Output of a DFT surrogate for known or invented materials:

amorphous Si70Al14Ge11Ca5 oxide / ML-r²SCAN (remark: a learned potential made the glass) / ε(0): 4.78
InNi6Y12 in Im-3 / ML-r²SCAN / free-carrier plasma frequency: 1.64 eV
As6Be7Hg8Se6 in Pm, (10-2) surface plane / ML-r2SCAN+rVV10 / specific surface energy: 0.49 J/m2
amorphous 39.8Ga2O3·22.8In2O3·37.4ZnO / ML-r2SCAN+rVV10 (remark: a learned potential made the glass) / E_form: -1.85 eV per atom